Estimates, from a fitted model

For each compound: ML-estimated volume per atom V₀ [Å³]; ML-estimated point of fusion [K]
GaIrC2O2F6 | 15.35, 573
RbHfAgSe3 | 26.5, 1277
NaFeOF2 (P21/c, monoclinic) | 11.95, 1121
RhN5O14 (P21/c, monoclinic) | 13.53, 405
EuGe4Ir | 19.73, 1298
AgLiHgSe2 | 22.6, 1007
BaMg2As2 | 26.9, 1770
TaBr4 | 29.3, 688